At the ML-r2SCAN+rVV10 shifted to the HSE06 gap level, monoclinic Br1 Cs4 F2 Ga1 [P2/m] shows an Abbe number (νd) of 8.4.
At the ML-r2SCAN shifted to the HSE06 gap level, trigonal B2 Ca4 O25 S6 [P-3] shows an Abbe number (νd) of 86.
At the ML-r2SCAN+rVV10 shifted to the HSE06 gap level, qtz-C8H4F6N4Zn shows an Abbe number (νd) of 40.0.
At the ML-r2SCAN shifted to the HSE06 gap level, trigonal F6 Mg1 Pd1 Sr1 [P-31c] shows an Abbe number (νd) of 62.7.
According to ML-r2SCAN shifted to the HSE06 gap+SOC, tetragonal Ag2 F2 I3 Na3 [I4/mmm] has an Abbe number (νd) of 17.2.
At the ML-r2SCAN shifted to the HSE06 gap+SOC level, tetragonal At1 B3 O4 [P4/mmm] shows an Abbe number (νd) of 20.6.
According to ML-r2SCAN+rVV10 shifted to the HSE06 gap, monoclinic Cl2 Fe1 H10 N2 S4 [C2/c] has an Abbe number (νd) of 30.4.
According to ML-r2SCAN+U+rVV10 shifted to the HSE06 gap, triclinic Cr3 F11 O1 [P1] has an Abbe number (νd) of 12.7.
At the ML-r2SCAN shifted to the HSE06 gap level, monoclinic Cs2 Na1 O4 Pa1 [P21/m] shows an Abbe number (νd) of 37.0.
According to ML-r2SCAN+U+rVV10 shifted to the HSE06 gap, (NH4)2Sn3O8 [P4bm] has an Abbe number (νd) of 36.8.
According to ML-r2SCAN shifted to the HSE06 gap, Rb2IBrF8 [C2/c] has an Abbe number (νd) of 33.1.
At the ML-r2SCAN+U shifted to the HSE06 gap level, Mn3Zn4Sn2O12 [C2/m] shows an Abbe number (νd) of 13.1.